* Ba$_3$AlP$_3$ (barium aluminum phosphide) (Cmce, No. 64): ML-r2SCAN+rVV10 hole density-of-states effective mass 1.98 m_e
* Sr$_2$PbI$_6$ (strontium lead iodide) (R$\bar{3}$m, No. 166): ML-r2SCAN+rVV10 hole density-of-states effective mass 2.35 m_e
* Y$_6$SBr$_{10}$ (P$\bar{1}$, No. 2): ML-r2SCAN+rVV10 hole density-of-states effective mass 3.46 m_e
* LiMgN (lithium magnesium nitride) (P2$_1$/c, No. 14): ML-DFT-r2SCAN hole density-of-states effective mass 4.0 m_e
* intermetallic Fr$_3$NaZn$_2$Sn$_2$ (Pm, No. 6): ML-DFT-r2SCAN hole density-of-states effective mass 1.51 m_e
* HCrSi$_2$O$_6$ (C2/c, No. 15): ML-r2SCAN+U hole density-of-states effective mass 10.6 m_e
* Mg$_2$SnNbO$_6$ (magnesium tin niobium oxide) (P1, No. 1): ML-r2SCAN+U hole density-of-states effective mass 8.0 m_e
* Si4H4N4O (P21/c): ML-r2SCAN+rVV10 hole density-of-states effective mass 5.3 m_e
* RbFeAlH$_6$ (rubidium iron aluminum hydride) (P312, No. 149): ML-DFT-r2SCAN hole density-of-states effective mass 17.2 m_e
* Zn$_6$Si$_8$H$_{12}$Ru$_6$O$_{35}$ (P2$_1$/c, No. 14): ML-DFT-r2SCAN hole density-of-states effective mass 11.4 m_e
* Ca$_5$La$_7$Ti$_3$Fe$_9$Sb$_{18}$O$_{18}$ (R$\bar{3}$, No. 148): ML-r2SCAN+U hole density-of-states effective mass 2.39 m_e
* Ca$_4$KAg$_3$Cl$_{12}$ (calcium potassium silver chloride) (I4/mmm, No. 139): ML-DFT-r2SCAN hole density-of-states effective mass 6.0 m_e
* Ni$_3$Zr$_2$O$_7$ (nickel zirconium oxide) (Cmcm, No. 63): ML-DFT-r2SCAN hole density-of-states effective mass 3.60 m_e
* Li2PdI2Cl4 (I4/mmm, #139): ML-r2SCAN+rVV10 hole density-of-states effective mass 3.58 m_e
* KLiI$_3$ (potassium lithium iodide) (P$\bar{1}$, No. 2): ML-r2SCAN+rVV10 hole density-of-states effective mass 4.3 m_e
* BaCo$_2$P$_4$WO$_{15}$ (P2$_1$/m, No. 11): ML-r2SCAN+U hole density-of-states effective mass 9.9 m_e